Rough figures, taken from calculations and perturbed at random

When the 1NN complex of substitutional Zr on the Ga site with the O interstitial in β-Ga2O3 [C2/m] is calculated with approximate HSE06, the thermodynamic charge transition level (+2/+1) from the valence band is 0.7 eV.

When a nearest-neighbor pair of interstitial F and Ga in place of one Zr atom in monoclinic ZrO2 is calculated with approximate HSE06 (remark: the host may rearrange around F_i(0); F_i can rearrange into a lower defect), the neutral binding energy is 2.19 eV.

When the nearest-neighbour pair of Y at a site normally held by Hf and substitutional Al on the Hf site in HfZrO4 [Pc] (an ordered alloy) is calculated with approximate HSE06, the binding energy when E_F lies at the conduction band's bottom is -0.15 eV.

We ran approximate HSE06 on substitutional indium on the hafnium sublattice in monoclinic HfO2 [P21/c] (remark: the host may rearrange around In_Hf(+1)) and found that its transition level above valence band (+1/0) is 0.72 eV.

When Ge on Ga's site next to Li on Ga's site in wurtzite GaN [P63mc] is calculated with approximate HSE06, the ε(+1/0) above the valence band maximum is 0.07 eV.

We ran approximate HSE06 on Zr substituting for Al in wurtzite AlN and found that its 0/-1 level below the conduction band minimum is 0.4 eV.

When the nearest-neighbour configuration of H at an interstitial site and an interstitial H atom in α-quartz SiO2 is calculated with approximate HSE06 (remark: H_i–H_i(+2) is lower with its parts further apart), the binding energy with the Fermi level at the valence band's top is -1.65 eV.

We ran approximate HSE06 on a gallium atom occupying a tin site beside gallium substituting for tin in rutile SnO2 (remark: the host may rearrange around Ga_Sn–Ga_Sn(+1)) and found that its binding energy of the +1 complex is 0.68 eV.

When the C_N-V_N complex in sinoite (Si2N2O) is calculated with approximate HSE06 (remark: C_N–v_N(0) can rearrange into a lower defect; C_N–v_N can rearrange into a lower defect; v_N can rearrange into a lower defect), the energy released by the reaction C_N(-1) + v_N(+1) → C_N–v_N(0) is 1.29 eV.

We ran approximate HSE06 on Al on Si's site next to interstitial O in 4H-SiC and found that its charge transition level (-1/-3) below the conduction band minimum is -0.16 eV.

We ran approximate HSE06 on Zr occupying one Al site and one Ti atom in place of a host Al atom on neighbouring sites in alpha-Al2O3 [R-3c] and found that its position of the 0/-1 level above the VBM is 6.99 eV.

When F on O's site in hexagonal La2O3 is calculated with approximate HSE06, the transition level above valence band (+1/-1) is 4.94 eV.

We ran approximate HSE06 on the +5 state of the interstitial As atom in BN [F-43m] (zinc-blende) (remark: In r2SCAN a form with the displaced host atom further from the guest, or the host further rearranged, lies up to 1.0 eV below the lowest compact form) and found that its migration barrier (in all three dimensions) is 7.03 eV.

When C on N's site next to Mg on Si's site in beta-Si3N4 [P63/m] is calculated with approximate HSE06 (remark: C_N–Mg_Si can rearrange into a lower defect), the energy of the -2/-3 transition below the conduction band bottom is 2.34 eV.

When C occupying one Si site immediately neighbouring As on the Si sublattice in silicon is calculated with approximate HSE06, the pair binding energy (As_Si(+1) + C_Si(0) + 2 e⁻ → As_Si–C_Si(-1)) is 0.03 eV.

When the C_As substitutional defect immediately neighbouring the As vacancy in ZB GaAs is calculated with approximate HSE06 (remark: v_As can rearrange into a lower defect), the energy released by the reaction C_As(-1) + v_As(-1) → C_As–v_As(-2) is -0.13 eV.